Estimates from a network trained on simulations for known or invented materials (not simulated directly).

Calculations on the interface between CuPd(110) and fluorite-structured BaF2(110) with ML-r²SCAN+rVV10 with HSE06 band edges yield an electron barrier height of 4.2 eV.